These calculated values have been blurred a little, so none is exact

We ran approximate HSE06 on Y replacing a Hf atom paired with interstitial Cu in monoclinic HfO2 (P21/c) and found that its energy gain upon Y_Hf(-1) + Cu_i(+1) → Y_Hf–Cu_i(0) is 0.29 eV.